Properties predicted by machine learning for real and hypothetical materials (not simulated directly):

We ran ML-r2SCAN+rVV10 with HSE06 band edges on a HfSiO4 (101)/SrS (100) stack and found that its valence band offset Ev(HfSiO4) − Ev(SrS) is -2.2 eV.
We ran ML-r2SCAN+rVV10 with HSE06 band edges on a CaGe2O5 (010)/Ge (111) stack and found that its valence band offset Ev(CaGe2O5) − Ev(Ge) is -4.0 eV.
When Pnnm RuSb2(101) on R-3m B6O(0001) is calculated with ML-r2SCAN+rVV10 with HSE06 band edges, the valence band offset Ev(RuSb2) − Ev(B6O) is 2.1 eV.
We ran ML-r2SCAN+rVV10 with HSE06 band edges on a P2O5 (100)/ScAlCO (01-12) stack and found that its valence band offset Ev(P2O5) − Ev(ScAlCO) is -6.9 eV.
We ran ML-r2SCAN+rVV10 with HSE06 band edges on a SrCuAs (0001)/HfO2 (011) [Pbca] stack and found that its valence band offset Ev(SrCuAs) − Ev(HfO2) is 5.1 eV.
We ran ML-r2SCAN+rVV10 with HSE06 band edges on a PbBrF (001)/TiO2 (101) [I4_1/amd] stack and found that its valence band offset Ev(PbBrF) − Ev(TiO2) is 0.8 eV.
We ran ML-r2SCAN+rVV10 with HSE06 band edges on Pnma SrCaSn(100) on Cmcm CaPtO3(110) and found that its valence band offset Ev(SrCaSn) − Ev(CaPtO3) is 1.2 eV.
When Pbcn MgNb2O6(100) on Fddd BaAu2P4(111) is calculated with ML-r2SCAN+rVV10 with HSE06 band edges, the valence band offset Ev(MgNb2O6) − Ev(BaAu2P4) is -3.8 eV.
When I4/m Ba2CaWO6(112) on Fd-3m C(110) is calculated with ML-r2SCAN+rVV10 with HSE06 band edges, the valence band offset Ev(Ba2CaWO6) − Ev(C) is -1.8 eV.
We ran ML-r2SCAN+rVV10 with HSE06 band edges on P-3m1 SnSe2(0001) on I-42d CuInSe2(110) and found that its valence band offset Ev(SnSe2) − Ev(CuInSe2) is -0.7 eV.
When an AlAs (100)/TaON (100) stack is calculated with ML-r2SCAN+rVV10 with HSE06 band edges, the valence band offset Ev(AlAs) − Ev(TaON) is 2.1 eV.
When a RuAl2 (001)/rhombohedral GeTe (11-20) stack is calculated with ML-r2SCAN+rVV10 with HSE06 band edges, the valence band offset Ev(RuAl2) − Ev(GeTe) is 0.4 eV.
When P63/mmc WS2(0001) on Pna21 ZnSiN2(100), fit 2 is calculated with ML-r2SCAN+rVV10 with HSE06 band edges, the valence band offset Ev(WS2) − Ev(ZnSiN2) is 1.5 eV.
When a B6P (01-12)/La4O4Se3 (110) stack is calculated with ML-r2SCAN+rVV10 with HSE06 band edges, the valence band offset Ev(B6P) − Ev(La4O4Se3) is -0.2 eV.
We ran ML-r2SCAN+rVV10 with HSE06 band edges on a Ba3P14 (010)/tetragonal HfO2 (100) stack and found that its valence band offset Ev(Ba3P14) − Ev(HfO2) is 2.4 eV.
We ran ML-r2SCAN+rVV10 with HSE06 band edges on a Ca4Bi2O (001)/CuInSe2 (110) stack and found that its valence band offset Ev(Ca4Bi2O) − Ev(CuInSe2) is 1.0 eV.